Estimated by a model fitted to DFT

formula	method	remark	result
HfTe2(0001)/Cu3TaTe4(110)	ML-estimated r²SCAN+rVV10	this method failed a lab check: work of separation	ideal work of separation (W_sep) 0.31 J m-2
I4/mmm Li2CN2(101) on Pnma TlAgTe(001)	ML-estimated r²SCAN+rVV10	-	ideal work of separation (W_sep) 0.33 J m-2
interface between Nb(110) and RuO2(101) (rutile type)	ML-estimated r²SCAN+rVV10	this method has passed no lab check, and failed one on pairs that react	separation work 4.75 J m-2
YPtSb(100)/LaBr3(11-20)	ML-estimated r²SCAN+rVV10	-	ideal work of separation (W_sep) 0.55 J m-2
Fd-3m Bi2Ru2O7(100) on Fm-3m Cu(100)	ML-estimated r²SCAN+rVV10	-	ideal work of separation (W_sep) 1.67 J m-2
Pt(100)/PaAs2(001)	ML-estimated r²SCAN+rVV10	-	ideal work of separation (W_sep) 3.77 J m-2
tetragonal HfO2(001)/Cs2PbCl6(110)	ML-estimated r²SCAN+rVV10	-	ideal work of separation (W_sep) 0.44 J m-2
Th(111)/ZrW2(110)	ML-estimated r²SCAN+rVV10	-	ideal work of separation (W_sep) 3.45 J m-2
Rh(100)/PtF4(100)	ML-estimated r²SCAN+rVV10	this method failed a lab check: work of separation	ideal work of separation (W_sep) 1.76 J m-2
interface between Co(0001) and SrSnO3(001) (orthorhombic perovskite type)	ML-estimated r²SCAN+rVV10	this method failed a lab check: a work of adhesion's change between two substrates	separation work 2.16 J m-2
ZrSe3(001)/SrSb2O6(11-20)	ML-estimated r²SCAN+rVV10	-	ideal work of separation (W_sep) 0.3 J m-2
Hf2S(10-12)/CdUO4(010)	ML-estimated r²SCAN+rVV10	this method failed a lab check: work of separation	ideal work of separation (W_sep) 3.71 J m-2
Pnma Ru4Si3(001) on R-3 ZnSnF6(01-12)	ML-estimated r²SCAN+rVV10	this method failed a lab check: work of separation	ideal work of separation (W_sep) 0.77 J m-2
Mo(100)/LaCuO3(01-12)	ML-estimated r²SCAN+rVV10	-	ideal work of separation (W_sep) 5.98 J m-2
NbSe2(0001)/LiC(112)	ML-estimated r²SCAN+rVV10	this method failed a lab check: work of separation	ideal work of separation (W_sep) 0.4 J m-2
I4/mmm In(001) on Pnma Ca2Sn(100)	ML-estimated r²SCAN+rVV10	this method failed a lab check: work of separation	ideal work of separation (W_sep) 1.21 J m-2